ML estimates.

When BeMg7Ge16O40 (P2) is calculated with ML-DFT (r2SCAN), the high-frequency dielectric constant ε_∞ (r2SCAN) is 3.36.